Machine-learning estimates, not calculations

Compound  Symmetry  Case  Functional  Result
rutile SnO2  P42/mnm  C_O substitution next to a Zn atom occupying a Sn site  ML-predicted HSE06  E_B (neutral) 6.06 eV
monoclinic HfO2  -  Be_Hf-Li_Hf pair  estimated HSE06  binding energy with pair and constituents neutral 1.58 eV